Machine-learning estimates, not calculations

film of Na(111) (Im-3m) on Ag(100) (Fm-3m) by surrogate r²SCAN+rVV10 -> work of separation 1.12 J/m²
film of HfRu(110) (Pm-3m) on GaN(100) (F-43m) by surrogate r²SCAN+rVV10 (remark: this method failed a lab check: work of separation) -> work of separation 4.9 J/m²
I-42m NiSi3P4(100) on I4/mmm Ba4As2O(001) by surrogate r²SCAN+rVV10 -> work of separation 1.08 J/m²
Fm-3m Ni(100) on Pa-3 ZnSe2(110) by surrogate r²SCAN+rVV10 (remark: this method failed a lab check: work of separation) -> work of separation 2.52 J/m²